Estimates for ideal, clean interfaces

## trigonal PtS2(0001) deposited on cubic SnF3(111)
ML-predicted r2SCAN+rVV10 results
work of separation W_sep: 0.15 J/m^2

## cubic BaMoO3(100) deposited on 3C-Ag(111)
ML-predicted r2SCAN+rVV10 results
work of separation W_sep: 1.28 J/m^2

## Fm-3m ZrN(100) on F-43m YNiSb(100)
ML-predicted r2SCAN+rVV10 results
remark: this method failed a lab check: work of separation
work of separation W_sep: 2.06 J/m^2

## Ccce AuSn4(001) on P42/mnm MgF2(110)
ML-predicted r2SCAN+rVV10 results
remark: this method failed a lab check: work of separation
work of separation W_sep: 0.34 J/m^2

## P4/mmm FePd(101) on Pm-3n Nb3Pt(111)
ML-predicted r2SCAN+rVV10 results
work of separation W_sep: 3.7 J/m^2

## tetragonal Hf5Te4(110) deposited on monoclinic TaSb2(20-1)
ML-predicted r2SCAN+rVV10 results
work of separation W_sep: 1.58 J/m^2

## tetragonal Nb3B2(100) deposited on orthorhombic PtO2(110)
ML-predicted r2SCAN+rVV10 results
remark: this method failed a lab check: work of separation
work of separation W_sep: 5.4 J/m^2

## BaF2(111) (fluorite structure) with a NiAl(110) overlayer
ML-predicted r2SCAN+rVV10 results
remark: this method failed a lab check: a work of adhesion's change between two substrates
work of separation W_sep: 0.75 J/m^2

## CaCu5-type YCo5(10-10) deposited on L12 Ni3Si(100)
ML-predicted r2SCAN+rVV10 results
work of separation W_sep: 4.2 J/m^2

## orthorhombic BiTi8O7(010) deposited on tetragonal FePt(101)
ML-predicted r2SCAN+rVV10 results
work of separation W_sep: 2.9 J/m^2

## hexagonal NbAu2(10-11) deposited on tetragonal BaO2(110)
ML-predicted r2SCAN+rVV10 results
remark: this method failed a lab check: work of separation
work of separation W_sep: 1.94 J/m^2

## I4/mmm Mn2Au(001) on Pnma SrCaGe(001)
ML-predicted r2SCAN+rVV10 results
remark: this method failed a lab check: work of separation
work of separation W_sep: 1.58 J/m^2

## P63/mmc Pr(0001) on P-3m1 Sb2Te(0001)
ML-predicted r2SCAN+rVV10 results
work of separation W_sep: 1.84 J/m^2

## cubic InP(100) deposited on tetragonal Ba2PbO4(001)
ML-predicted r2SCAN+rVV10 results
work of separation W_sep: 0.99 J/m^2

## cubic LaRu2(111) deposited on orthorhombic GeSe(100)
ML-predicted r2SCAN+rVV10 results
remark: this method failed a lab check: work of separation
work of separation W_sep: 2.09 J/m^2

## anti-ThCr2Si2-type La2BiO2(103) deposited on zinc-blende AgI(110)
ML-predicted r2SCAN+rVV10 results
remark: this method failed a lab check: work of separation
work of separation W_sep: 0.63 J/m^2